Machine-learning estimates, not calculations

Within surrogate r2SCAN+rVV10, tetragonal YB4 (001)/tetragonal Sr4As2O (001) (remark: this method failed a lab check: work of separation) is found to have a work of separation of 3.02 J/m².

Within surrogate r2SCAN+rVV10, CuPd(110) on TiO2-ended SrTiO3(001) (cubic perovskite structure) (remark: this method failed a lab check: a work of adhesion's change between two substrates) is found to have a work of separation of 1.33 J/m².

cubic LuMg (111)/cubic Li2Te (110) was studied in surrogate r2SCAN+rVV10 (remark: this method failed a lab check: work of separation), where its work of separation equals 0.94 J/m².

NiAl (110) on top of monoclinic tungsten trioxide-type WO3 (010) was studied in surrogate r2SCAN+rVV10 (remark: this method failed a lab check: a work of adhesion's change between two substrates), where its work of separation equals 1.26 J/m².

Within surrogate r2SCAN+rVV10, R-3m Ca2Pt3O8(0001) on Fd-3m MgRh2O4(111) is found to have a work of separation of 2.53 J/m².

Within surrogate r2SCAN+rVV10, cubic Ge (100)/defect chalcopyrite ZnAl2Te4 (100) is found to have a work of separation of 0.94 J/m².

Pnma TiSi(001) on P63/mcm Hf5Ge3(10-11) was studied in surrogate r2SCAN+rVV10, where its work of separation equals 3 J/m².

tetragonal TiH2 (112)/trigonal Ni2In3 (10-10) was studied in surrogate r2SCAN+rVV10, where its work of separation equals 2.63 J/m².